Surrogate-model predictions

monoclinic hafnium dioxide in P2₁/c, S_O–Mn_Hf pair; surrogate HSE (remark: shallow levels aren't counted); charge-state transition level (-2/-3) referenced to the VBM 4.97 eV
4H-silicon carbide, Cuᵢ–F_C pair; ML-HSE (remark: shallow levels aren't counted); charge-state transition level (+4/+2) referenced to the VBM 0.16 eV
HfZrO4 in Pc, P on Zr's site next to interstitial N, an ordered alloy; estimated HSE (remark: shallow levels aren't counted); charge-state transition level (+2/0) referenced to the VBM 2.45 eV
monoclinic ZrO2 in P21/c, Nb on Zr's site next to interstitial Cl; estimated HSE (remark: shallow levels aren't counted); charge-state transition level (0/-1) referenced to the VBM 3.93 eV
bixbyite scandium(III) oxide, Ti_Sc–Fe_Sc pair; estimated HSE (remark: shallow levels aren't counted); charge-state transition level (+1/0) referenced to the VBM 2.9 eV
rutile GeO2 in P42/mnm, Ga on Ge's site next to Ni on Ge's site; ML-estimated HSE (remark: shallow levels aren't counted); charge-state transition level (-1/-2) referenced to the VBM 1.66 eV
alpha-aluminium oxide in R3̄c, Hᵢ–O_Al pair; ML-HSE (remark: shallow levels aren't counted); charge-state transition level (-4/-5) referenced to the VBM 7.74 eV
alpha-gallium(III) nitride, Gaᵢ–Mo_Ga pair; estimated HSE (remark: shallow levels aren't counted); charge-state transition level (+4/+3) referenced to the VBM 0.49 eV
diamond cubic silicon in Fd3̄m, Clᵢ–Au_Si pair; ML-predicted HSE (remark: shallow levels aren't counted); charge-state transition level (0/-1) referenced to the VBM 0.88 eV
cubic Y2O3 in Ia-3, S on O's site next to W on Y's site; ML-predicted HSE (remark: shallow levels aren't counted); charge-state transition level (+1/0) referenced to the VBM 4.3 eV
β-gallia in C2/m, Mo_Ga–Fe_Ga pair; ML-HSE (remark: shallow levels aren't counted); charge-state transition level (+3/+2) referenced to the VBM 1.24 eV
alpha-germanium, Mnᵢ–Al_Ge pair; estimated HSE (remark: shallow levels aren't counted); charge-state transition level (+1/0) referenced to the VBM 0.53 eV